- Cs2Li2GeTe4 (P-1), at 300 K: ML-r2SCAN κ_lat (c axis) 0.45 W m⁻¹ K⁻¹
- Zn3As2S8 (P-3m1), at 300 K: ML-r²SCAN+rVV10 κ_lat (c axis) 0.96 W m⁻¹ K⁻¹
- erbium aluminum sulfide Er3AlS6 (Cmc2_1), 300 K: ML-r2SCAN κ_lat (c axis) 3.7 W m⁻¹ K⁻¹
- Al2VTe2O2 (P-42_1m), 300 K: ML-r²SCAN+U κ_lat (c axis) 2.78 W m⁻¹ K⁻¹
- uranium protactinium tungsten oxide UPa3W4O12 (I2_12_12_1), 300 K: ML-r²SCAN+U κ_lat (c axis) 5.3 W m⁻¹ K⁻¹
- cesium magnesium chloride (CsMgCl3) (P6_3/mmc), 300 K: ML-r²SCAN+U+rVV10 κ_lat (c axis) 3.51 W m⁻¹ K⁻¹
- Cs7TlZn4Se7S (Ibam), at 300 K: ML-r²SCAN+rVV10 κ_lat (c axis) 0.41 W m⁻¹ K⁻¹
- barium hafnium oxide Ba2HfO4 (I4/mmm), 300 K: ML-r2SCAN κ_lat (c axis) 3.7 W m⁻¹ K⁻¹
- barium aluminum arsenide Ba3Al2As4 (C2/c), 300 K: ML-r²SCAN+rVV10 κ_lat (c axis) 1.42 W m⁻¹ K⁻¹
- FeB2S4 (I-42m), 300 K: ML-r2SCAN κ_lat (c axis) 25.0 W m⁻¹ K⁻¹
- silver beryllium gallium selenide AgBe2GaSe4 (Pm), 300 K: ML-r2SCAN κ_lat (c axis) 1.82 W m⁻¹ K⁻¹
- PaI4Cl (I4/m), at 300 K: ML-r²SCAN+rVV10 κ_lat (c axis) 0.70 W m⁻¹ K⁻¹